Estimates, from a fitted model

Columns: ML-estimated fundamental band gap [eV]; ML-estimated thermal conductivity κ [W m⁻¹ K⁻¹]; ML-estimated Young's modulus E [GPa]
CdCu4Sn2S7: 1.18 2.13 66
Cu2ZnGeSO3: 2.11 2.13 91
Fe1.03Te0.73Se0.27: 0.56 2.77 52
AgInSiS4: 2.89 0.84 46.9
BeCu2Ge0.9Si0.1Te4: 0.88 3.85 69
NaBaSbS4: 2.61 0.96 30.4
Cu0.1Tl0.9InTe2: 0.77 0.407 34.8
EuLa2Se4: 1.44 1.04 76
Li3As0.9P0.1O4: 6.09 4.63 95
CeMgN2: 1.94 9.0 205
Cs2SnI5.6Cl0.4: 1.29 0.375 13.0
LaGe3N5: 3.14 7.2 198
KCoS2: 1.15 4.11 53
BaGdAgS3: 2.54 1.00 73
CsSrPS4: 3.92 0.90 27.6
Mg2SiGeN4: 4.69 13.8 251
LiZrAgSe3: 1.24 0.75 52
CuGa0.99Sn0.01S2: 2.42 5.6 96
Tl2InAlSe4: 1.59 0.472 37.2
RuAlS4: 1.36 7.7 128
tetragonal Li2EuHfS4 (I-42m): 2.05 1.88 75
S3SeTl2: 1.69 0.61 29.0
Gd4Ga2O9: 5.21 3.87 151
Cs2H6WSO10: 4.63 0.79 22.2